Surrogate-model predictions

* diamond cubic Si (Fd-3m), interstitial H next to interstitial Li: ML-estimated HSE06 binding energy in the neutral charge state 1.59 eV
* β-Ga2O3, gallium atom occupying an oxygen site next to an extra, interstitial lithium atom: ML-estimated HSE06 (remark: shallow levels aren't counted) +2/+1 thermodynamic level below the CBM 1.46 eV
* wurtzite ZnO, nearest-neighbor pair of a Si atom occupying an O site and F in place of one O atom: estimated HSE06 association energy for F_O(+1) + Si_O(+2) → F_O–Si_O(+3) -0.55 eV
* rutile GeO2 (P42/mnm), C_O substitutional defect paired with F at an interstitial site at nearest-neighbour distance: ML-predicted HSE06 binding energy with pair and constituents neutral 2.38 eV
* anatase TiO2 (I41/amd), Mg on the Ti site beside Cl on the O site: ML-HSE06 (remark: shallow levels aren't counted) transition level above valence band (+3/+1) 1.08 eV
* HfZrO4 (Pc), V_Hf-F_i complex, an ordered alloy: ML-predicted HSE06 binding energy (positive if they attract) (Fermi level at the conduction band's bottom) 0.33 eV
* bulk hexagonal BN, Hf occupying one B site adjacent to the Mn interstitial: ML-predicted HSE06 (remark: shallow levels aren't counted) 0/-1 ionization level above the VBM 5.06 eV
* monoclinic HfO2, complex of a Cu_Hf substitution and Ta on the Hf site: estimated HSE06 (remark: shallow levels aren't counted) ε(+2/+1) measured down from the conduction band edge 5.38 eV
* theta-Al2O3, Cl substituting for O with Y on the Al sublattice as its nearest neighbour: ML-HSE06 charge-neutral pair binding energy 0.47 eV
* wurtzite AlN, substitutional C on the N site with an extra Mn atom between lattice sites as its nearest neighbour: ML-estimated HSE06 energy lowering upon pairing, C_N(-1) + Mn_i(0) → C_N–Mn_i(-1) 0.4 eV
* rhombohedral perovskite LaAlO3, nitrogen interstitial beside a silicon atom occupying an aluminum site: ML-estimated HSE06 (remark: shallow levels aren't counted) transition level below conduction band (+1/0) 2.93 eV
* crystalline InGaZnO4, with Ga and Zn ordered in rows, nearest-neighbour configuration of Mg at a site normally held by Ga and Sn on the In sublattice: estimated HSE06 (remark: shallow levels aren't counted) transition level above valence band (+1/0) 0.11 eV